# Output of a DFT surrogate for known or invented materials (not calculations)

When monoclinic Si$_7$MoSe$_{32}$ (C2/m, #12) (at 300 K) is calculated with ML-r2SCAN+rVV10, the phonon thermal conductivity of the isotopically pure crystal is 0.75 W/mK.
We ran ML-r2SCAN+rVV10 on monoclinic SnPdS$_3$ (P2$_1$/m, #11) and found that its average lattice thermal conductivity κ$_L$ at 300 K without isotope scattering (Boltzmann transport equation, r2SCAN) is 7.4 W/mK.
We ran ML-r2SCAN on rhombohedral Cu$_4$Sc$_3$Ba$_2$O$_{12}$ (R3, #146) (at 300 K) and found that its phonon thermal conductivity of the isotopically pure crystal is 3.19 W/mK.
When monoclinic MoBiO$_4$ (Pc, #7) (at 300 K) is calculated with ML-r2SCAN+U, the phonon thermal conductivity of the isotopically pure crystal is 1.85 W/mK.
We ran ML-r2SCAN on La3RhO6 (R-3) (temperature: 300) and found that its average lattice thermal conductivity κ$_L$ at 300 K without isotope scattering (Boltzmann transport equation, r2SCAN) is 6.2 W/mK.
When orthorhombic BaSi$_4$O$_9$ (Pnma, #62) (at 300 K) is calculated with ML-r2SCAN, the phonon thermal conductivity of the isotopically pure crystal is 3.22 W/mK.
When triclinic LuBaHO$_2$ (P1, #1) (at 300 K) is calculated with ML-r2SCAN, the phonon thermal conductivity of the isotopically pure crystal is 3.7 W/mK.
We ran ML-r2SCAN+U on Sr3Ni3Mo4Se2O22 (P-1) (at 300 K) and found that its phonon thermal conductivity of the isotopically pure crystal is 1.46 W/mK.
We ran ML-r2SCAN+U on tetragonal ZrCoZnO$_4$ (P4$_1$22, #91) (at 300 K) and found that its phonon thermal conductivity of the isotopically pure crystal is 7.2 W/mK.
When cubic ordered In$_{0.125}$Ga$_{0.875}$Sb (F$\bar{4}$3m, #216) is calculated with ML-r2SCAN+rVV10, the average lattice thermal conductivity κ$_L$ at 300 K without isotope scattering (Boltzmann transport equation, r2SCAN) is 21.7 W/mK.
We ran ML-r2SCAN on monoclinic NbSr$_2$N$_3$ (C2/c, #15) (at 300 K) and found that its phonon thermal conductivity of the isotopically pure crystal is 2.27 W/mK.
When tetragonal Ni$_2$Sc$_2$GeB$_2$O$_{11}$ (I$\bar{4}$, #82) (at 300 K) is calculated with ML-r2SCAN+U, the phonon thermal conductivity of the isotopically pure crystal is 7.4 W/mK.
We ran ML-r2SCAN on KNaNdTaO5 (P4/nmm) (at 300 K) and found that its phonon thermal conductivity of the isotopically pure crystal is 2.75 W/mK.
We ran ML-r2SCAN on cubic Au$_3$Dy$_3$Sb$_4$ (I$\bar{4}$3d, #220) (at 300 K) and found that its phonon thermal conductivity of the isotopically pure crystal is 1.34 W/mK.
We ran ML-r2SCAN on monoclinic CuLa$_4$O$_7$ (C2/m, #12) (at 300 K) and found that its phonon thermal conductivity of the isotopically pure crystal is 3.9 W/mK.
When rhombohedral In$_2$Ca$_2$Se$_4$S (R$\bar{3}$, #148) (at 300 K) is calculated with ML-r2SCAN+rVV10, the phonon thermal conductivity of the isotopically pure crystal is 2.63 W/mK.
When triclinic In$_6$Cu$_3$KSiTe$_{13}$ (P1, #1) (temperature: 300) is calculated with ML-r2SCAN, the average lattice thermal conductivity κ$_L$ at 300 K without isotope scattering (Boltzmann transport equation, r2SCAN) is 0.73 W/mK.
When KF (Fm-3m) (at 300 K) is calculated with ML-r2SCAN+rVV10, the phonon thermal conductivity of the isotopically pure crystal is 7.7 W/mK.
When tetragonal AlMnSi (P4/nmm, #129) (at 300 K) is calculated with ML-r2SCAN, the phonon thermal conductivity of the isotopically pure crystal is 27.7 W/mK.
When monoclinic Be$_2$Y$_2$O$_5$ (C2/m, #12) (at 300 K) is calculated with ML-r2SCAN, the phonon thermal conductivity of the isotopically pure crystal is 5.6 W/mK.
We ran ML-r2SCAN+rVV10 on monoclinic ordered AgBiTe$_{1.5}$S$_{0.5}$ (C2, #5) and found that its average lattice thermal conductivity κ$_L$ at 300 K without isotope scattering (Boltzmann transport equation, r2SCAN) is 0.44 W/mK.
When triclinic CdZn$_2$Cs$_2$I$_4$F$_4$ (P$\bar{1}$, #2) (temperature: 300) is calculated with ML-r2SCAN, the average lattice thermal conductivity κ$_L$ at 300 K without isotope scattering (Boltzmann transport equation, r2SCAN) is 0.35 W/mK.
When tetragonal ordered Cd$_{0.2}$Zn$_{0.8}$Te (I$\bar{4}$m2, #119) (at 300 K) is calculated with ML-r2SCAN+rVV10, the phonon thermal conductivity of the isotopically pure crystal is 6.8 W/mK.
When CuAlSiSe4 (I-4) (at 300 K) is calculated with ML-r2SCAN+rVV10, the phonon thermal conductivity of the isotopically pure crystal is 6.7 W/mK.
We ran ML-r2SCAN+rVV10 on tetragonal ZrMgN$_2$ (I4$_1$/amd, #141) and found that its average lattice thermal conductivity κ$_L$ at 300 K without isotope scattering (Boltzmann transport equation, r2SCAN) is 14.3 W/mK.
When orthorhombic Ta$_2$CaLi$_2$O$_7$ (Cmcm, #63) (at 300 K) is calculated with ML-r2SCAN, the phonon thermal conductivity of the isotopically pure crystal is 4.5 W/mK.
When rhombohedral In$_4$YAgS$_8$ (R3m, #160) (at 300 K) is calculated with ML-r2SCAN, the phonon thermal conductivity of the isotopically pure crystal is 1.88 W/mK.
We ran ML-r2SCAN+rVV10 on monoclinic Mo$_2$HgSe$_4$O$_2$ (Pc, #7) (at 300 K) and found that its phonon thermal conductivity of the isotopically pure crystal is 4.5 W/mK.
When triclinic ZnInLiSiTe$_4$ (P$\bar{1}$, #2) (temperature: 300) is calculated with ML-r2SCAN+rVV10, the average lattice thermal conductivity κ$_L$ at 300 K without isotope scattering (Boltzmann transport equation, r2SCAN) is 0.66 W/mK.
When Be3PdTe4 (P-4m2) (temperature: 300) is calculated with ML-r2SCAN+rVV10, the average lattice thermal conductivity κ$_L$ at 300 K without isotope scattering (Boltzmann transport equation, r2SCAN) is 24.6 W/mK.
We ran ML-r2SCAN on Cs14Mg6Sn3H6Pb5 (Amm2) (temperature: 300) and found that its average lattice thermal conductivity κ$_L$ at 300 K without isotope scattering (Boltzmann transport equation, r2SCAN) is 0.41 W/mK.
When monoclinic HfGaN$_2$ (C2/m, #12) (at 300 K) is calculated with ML-r2SCAN, the phonon thermal conductivity of the isotopically pure crystal is 12.9 W/mK.